Estimated by a model fitted to DFT

cubic Laves phase ScNi₂(110) on a tetragonal TaTe₄(110) substrate
functional: surrogate r2SCAN+rVV10
work of separation: 2.52 J/m²

trigonal CaSb₂O₆(10-11) on a rhombohedral InSe(0001) substrate
functional: surrogate r2SCAN+rVV10
work of separation: 0.32 J/m²

cubic NiMnSb(111) on a rhombohedral BaSnF₆(11-20) substrate
functional: surrogate r2SCAN+rVV10
remark: this method failed a lab check: work of separation
work of separation: 1.45 J/m²

Ag(111) in contact with CeO₂(111)
functional: surrogate r2SCAN+rVV10
remark: this method failed a lab check: a work of adhesion's change between two substrates
work of separation: 0.9 J/m²

Ru(0001) in contact with AlN(10−10)
functional: surrogate r2SCAN+rVV10
remark: this method failed its lab check
work of separation: 2.7 J/m²

P4/mmm CoPt(100) on P63/mmc Hf(0001)
functional: surrogate r2SCAN+rVV10
work of separation: 5.76 J/m²

Fm-3m ScS(100) on R-3m KSmS2(10-14)
functional: surrogate r2SCAN+rVV10
remark: this method failed a lab check: work of separation
work of separation: 0.5 J/m²

P63/mmc Tl(10-10) on Pm-3m NiAl(110)
functional: surrogate r2SCAN+rVV10
work of separation: 1.41 J/m²

TiO₂(101) (I4₁/amd) on a cubic Sc₄C₃(110) substrate
functional: surrogate r2SCAN+rVV10
work of separation: 2.48 J/m²

body-centered cubic Mo(110) on an orthorhombic Pt₂Ge₃(001) substrate
functional: surrogate r2SCAN+rVV10
work of separation: 3.61 J/m²

TiSi₂(111) (Fddd) on an orthorhombic Na₂PtO₂(001) substrate
functional: surrogate r2SCAN+rVV10
remark: this method failed a lab check: work of separation
work of separation: 0.8 J/m²

hexagonal Tm(0001) on a CsCl-type YAg(111) substrate
functional: surrogate r2SCAN+rVV10
work of separation: 2.46 J/m²

P4/mmm NbIr(100) on R3c BiFeO3(11-20)
functional: surrogate r2SCAN+rVV10
remark: this method failed a lab check: work of separation
work of separation: 3.95 J/m²

R-3m PtCoO2(01-12) on P63/mmc Be(0001)
functional: surrogate r2SCAN+rVV10
work of separation: 2.79 J/m²

Fm-3m NaF(100) on R-3m CuAlO2(01-12)
functional: surrogate r2SCAN+rVV10
work of separation: 0.49 J/m²

Fm-3m Cu(100) on I4/mmm Pt2Si(100)
functional: surrogate r2SCAN+rVV10
work of separation: 3.13 J/m²

I41/amd Sn(101) on Pm-3m ScAl3(111)
functional: surrogate r2SCAN+rVV10
work of separation: 1.64 J/m²

cubic Laves phase YRh₂(111) on a rhombohedral Ti₅Al₂C₃(0001) substrate
functional: surrogate r2SCAN+rVV10
work of separation: 3.82 J/m²

Pb(001) on TiN(110) (rock salt structure)
functional: surrogate r2SCAN+rVV10
remark: this method has passed no lab check, and failed one on pairs that react
work of separation: 1.32 J/m²

cubic CoAl(110) on a cubic CsPbBr₃(110) substrate
functional: surrogate r2SCAN+rVV10
remark: this method failed a lab check: work of separation
work of separation: 0.7 J/m²